# Predictions of a model fitted to DFT for possibly hypothetical materials (not first-principles results)

- Cs8Mo6AsO24 (P3m1), neutral vacant oxygen site (Va_O), O-rich limit: ML-r²SCANh formation energy 0.68 eV
- LaCuS2 (R-3m), neutral La vacancy, La-rich: ML-r²SCAN formation energy 9.08 eV
- Tl9SmS6 (I4/m), neutral vacant samarium site (Va_Sm), Sm-rich limit: ML-r²SCAN+rVV10 formation energy 7.01 eV
- La4BiSe2 (Cmcm), neutral vacant selenium site (Va_Se), Se-rich limit: ML-r²SCAN+rVV10 formation energy 5.11 eV